HfBa<sub>4</sub>O<sub>6</sub> (P2<sub>1</sub>, No. 4) was studied in ML-r2SCAN meta-GGA, where its κ<sub>L</sub> (avg., isotopically pure, 300 K, r2SCAN-BTE) equals 1.31 W/(m·K).

a-Al<sub>0.64</sub>In<sub>0.15</sub>Ga<sub>0.11</sub>Si<sub>0.1</sub>O<sub>1.55</sub> was studied in ML-r2SCAN+rVV10 (remark: a learned potential made the glass), where its mass density (ρ) equals 3.94 g/cc.

a-Hf<sub>0.8</sub>Sr<sub>0.14</sub>Sc<sub>0.06</sub>O<sub>x</sub>N<sub>y</sub> (N/(N+O) = 0.05) was studied in ML-r2SCAN meta-GGA (remark: a learned potential made the glass), where its dielectric constant κ (static) equals 18.3.

The (100) surface of FeAl8 (I4/mmm) was studied in ML-r2SCAN meta-GGA, where its DFT-r2SCAN adsorption energy of atomic oxygen equals -1.89 eV.

Within ML-HSE06 with spin-orbit coupling where it matters, over all directions, Ac2La3Bi5O15 (P-1) is found to have a CBM effective mass of 0.97 mₑ.

Within ML-r2SCAN meta-GGA, a-Al<sub>0.6</sub>Ge<sub>0.36</sub>Mg<sub>0.04</sub>O<sub>x</sub>N<sub>y</sub> (N/(N+O) = 0.4) (remark: a learned potential made the glass) is found to have an estimated bandgap energy with band tails included of 2.82 eV.

Cu3HfO5 (P21/c) was studied in ML-r2SCAN+U, where its E<sub>f</sub> equals -1.77 eV/atom.

a sodium hydride (100) [Fm-3m]/indium fluoride (11-20) [R-3c] stack was studied in ML-r2SCAN+rVV10 with HSE06 band edges, where its valence-band offset (film minus the substrate) equals 5.09 eV.